Estimates, from a fitted model

For each compound: ML-estimated band gap E_g [eV]; ML-estimated average volume per atom [Å³]; ML-estimated formation enthalpy [eV/atom]; ML-estimated modulus of compression [gigapascals]
Ga2CuPSe2, 1.68 21.2 -0.58 75
Sr3Te3BiF3 (C2/m), 1.10 25.9 -2.4 43.2
Al0.88Ga0.12Sb, 1.52 28.9 -0.26 57
Cs2AgBi0.4Sb0.6Br6, 2.14 36.0 -1.2 22.8
K2SeBr3.8Cl0.2I2, 1.74 34.5 -0.9 15.3
Cs0.7Li0.3GaS2, 3.79 26.6 -1.3 29.1
Zn0.95Zr0.05O (P6_3mc), 3.38 12.20 -1.9 139
Pb0.73Ag0.27Se, 0.28 26.7 -0.40 47.5
Zn2SnS4, 2.59 22.3 -0.79 43.7
Ag0.2BiNa0.8P2S6 (P-1), 1.74 22.8 -0.48 28.2
Na4GeSe4, 2.47 25.9 -1.1 22.6
In1.95Cu0.05Se2.95, 1.51 28.1 -0.61 32.2
Ga0.2B0.8As, 1.77 15.23 -0.13 124
Ba2LuAsPb2O10, 2.66 15.36 -2.2 94
TlPb2I5, 2.36 39.7 -0.62 15.2
Tb8Sc2Se15, 1.08 24.4 -2.1 73